Estimates for ideal, clean interfaces

crystal  functional  W_sep [J/m²]
P4/mmm CuAu (001) with a Cmcm YGe3 (001) overlayer  surrogate r2SCAN+rVV10  2.9
Fm-3m PbTe (111) with a P-3m1 SrMg2As2 (10-11) overlayer  surrogate r2SCAN+rVV10  0.6